Machine-learning estimates, not calculations

Compound & Space group & System & Theory & Result \\
\hline
monoclinic ZrO2 & - & fluorine on the oxygen site next to tungsten on the zirconium site & surrogate HSE06 & binding energy (attraction positive) for F_O(+1) + W_Zr(+2) → F_O–W_Zr(+3) -0.38 eV \\
zinc-blende GaAs & - & Sn_Ga-Li_i pair & ML-predicted HSE06 & complex binding energy with E_F at mid-gap -0.32 eV \\
4H-SiC & P63mc & Cl on C's site next to Y on Si's site & ML-predicted HSE06 & energy gain upon Cl_C(0) + Y_Si(-1) → Cl_C–Y_Si(-1) 1.15 eV \\
β-Ga2O3 & C2/m & I_O-O_i pair & ML-estimated HSE06 & binding energy (positive if they attract) (Fermi level at mid-gap) 0.31 eV \\
silicon & - & extra N atom between lattice sites in the first coordination shell of the Cu_i defect & ML-estimated HSE06 & binding energy (positive if they attract) (Fermi level at the conduction band's bottom) 1.37 eV \\
monoclinic HfO2 & - & F interstitial adjacent to the Cr interstitial & ML-predicted HSE06 & binding energy for Cr_i(+3) + F_i(0) → Cr_i–F_i(+3) 0.98 eV \\
α-Al2O3 & - & W_Al-Mn_i pair & ML-predicted HSE06 & binding energy associated with W_Al(+3) + Mn_i(+2) → W_Al–Mn_i(+5) -1.89 eV \\
bixbyite In2O3 & - & nitrogen atom occupying an oxygen site paired with tantalum replacing an indium atom & surrogate HSE06 & energy released by the reaction N_O(+1) + Ta_In(+2) → N_O–Ta_In(+3) -0.27 eV \\